# Neural-network predictions for real and hypothetical materials (not first-principles results)

| crystal | symmetry | case | method | remark | result |
|---|---|---|---|---|---|
| YFe4Mo8 | I4/mmm | - | ML-r²SCAN | - | Debye temperature (Θ$_D$) 389 K |
| LiErO$_2$ | No. 15 | O interstitial, growth conditions giving the lowest defect formation energy | ML-r2SCAN with HSE06 band edges | further charges may be stable | defect formation energy at the valence band maximum (q = +1) 1.25 eV |